Estimated by a model fitted to DFT

## rhombohedral RbNdS₂(101̄4) with a tetragonal InPS₄(100) overlayer
ML-predicted r2SCAN+rVV10 results
work of separation: 0.32 J m-2

## hexagonal WC(101̄0) with a tetragonal Ta₃B₂(100) overlayer
ML-predicted r2SCAN+rVV10 results
work of separation: 5.27 J m-2

## Be(0001) on a ZrO₂(210) (polar orthorhombic hafnia type) substrate
ML-predicted r2SCAN+rVV10 results
remark: this method failed a lab check: a work of adhesion's change between two substrates
work of separation: 1.19 J m-2

## cubic SiC₂N₄(111) with a hexagonal LaBr₃(101̄0) overlayer
ML-predicted r2SCAN+rVV10 results
work of separation: 0.65 J m-2

## orthorhombic RuB₂(001) with a tetragonal TiAl(101) overlayer
ML-predicted r2SCAN+rVV10 results
work of separation: 4.65 J m-2

## cubic HfB₁₂(111) with a hexagonal Pt₂Si₃(0001) overlayer
ML-predicted r2SCAN+rVV10 results
work of separation: 3.04 J m-2

## tetragonal MgF₂(110) with an orthorhombic Ca₃SiO(100) overlayer
ML-predicted r2SCAN+rVV10 results
work of separation: 0.81 J m-2

## orthorhombic V₆Si₅(110) with an orthorhombic V₂B₃(010) overlayer
ML-predicted r2SCAN+rVV10 results
work of separation: 4.55 J m-2

## In(101) on a wurtzite-structured GaN(101̄0) substrate
ML-predicted r2SCAN+rVV10 results
remark: this method failed its lab check
work of separation: 1.28 J m-2

## AgMg(110) on an orthorhombic perovskite-structured LaGaO₃(100) substrate
ML-predicted r2SCAN+rVV10 results
remark: this method failed a lab check: a work of adhesion's change between two substrates
work of separation: 1.36 J m-2

## cubic AlAs(111)B with a hexagonal MnTe(0001) overlayer
ML-predicted r2SCAN+rVV10 results
work of separation: 0.77 J m-2

## I-42m Cu2HgSiTe4(001) on Pm-3m RbCaF3(110)
ML-predicted r2SCAN+rVV10 results
work of separation: 0.35 J m-2